{"formula": "orthorhombic Br₂FeO₆Sb₄", "sg": "P2₁2₁2₁", "xc": "ML-r2SCAN+U", "conduction-band effective mass [m₀]": 1.5}
{"formula": "orthorhombic MgMnOSe", "sg": "Pca2₁", "xc": "ML-r²SCAN", "conduction-band effective mass [m₀]": 0.3}
{"formula": "orthorhombic Cr₂O₅Pt", "sg": "Cmcm", "xc": "ML-r2SCAN+U", "conduction-band effective mass [m₀]": 1.6}
{"formula": "rhombohedral HfLaO₆Sb", "sg": "R3̄m", "xc": "ML-r2SCAN+rVV10", "conduction-band effective mass [m₀]": 0.7}